# Estimates from a network trained on simulations

| Crystal | Theory | Remark | Separation energy per unit area [J/m^2] |
|---|---|---|---|
| double-layer CrAgP₂Se₆ | ML-r²SCAN+rVV10 | this method failed a lab check | 0.262 |
| double-layer YNBr | ML-r²SCAN+rVV10 | this method failed a lab check | 0.234 |
| double-layer CuHf | ML-r²SCAN+rVV10 | this method failed a lab check | 0.388 |
| bilayer PbSb2S6 | ML-r²SCAN+rVV10 | this method failed a lab check | 0.282 |
| double-layer InZrTe₃ | ML-r²SCAN+rVV10 | this method failed a lab check | 0.293 |
| bilayer Ta3Te2 | ML-r²SCAN+rVV10 | this method failed a lab check | 0.460 |
| double-layer Zr₅As₂Te₄ | ML-r²SCAN+rVV10 | this method failed a lab check | 0.382 |
| double-layer AsS | ML-r²SCAN+rVV10 | this method failed a lab check | 0.275 |
| bilayer CoNiSe4 | ML-r²SCAN+rVV10 | this method failed a lab check | 0.686 |
| bilayer NaSnPO3F(OH) | ML-r²SCAN+rVV10 | this method failed a lab check | 0.565 |
| double-layer TaS₂Br₂ | ML-r²SCAN+rVV10 | this method failed a lab check | 0.224 |
| bilayer FeBr2 | ML-r²SCAN+rVV10 | this method failed a lab check | 0.214 |
| bilayer LaSiI | ML-r²SCAN+rVV10 | this method failed a lab check | 0.230 |
| bilayer Hf5P2S4 | ML-r²SCAN+rVV10 | this method failed a lab check | 0.386 |
| double-layer ThS₂ | ML-r²SCAN+rVV10 | this method failed a lab check | 0.353 |
| double-layer V₂PdSe₆ | ML-r²SCAN+rVV10 | this method failed a lab check | 0.378 |
| double-layer Ni₂AsTe₂ | ML-r²SCAN+rVV10 | this method failed a lab check | 0.379 |
| double-layer TcTe₂ | ML-r²SCAN+rVV10 | this method failed a lab check | 0.329 |
| double-layer MnSn₂Se₄ | ML-r²SCAN+rVV10 | this method failed a lab check | 0.360 |
| bilayer LiInSb2Se6 | ML-r²SCAN+rVV10 | this method failed a lab check | 0.297 |
| double-layer TaS₂F₂ | ML-r²SCAN+rVV10 | this method failed a lab check | 0.262 |
| double-layer Cu₃Te₂O₆F₂ | ML-r²SCAN+rVV10 | this method failed a lab check | 0.462 |
| double-layer NbFe₂S₂ | ML-r²SCAN+rVV10 | this method failed a lab check | 0.365 |
| bilayer TaTe4I | ML-r²SCAN+rVV10 | this method failed a lab check | 0.289 |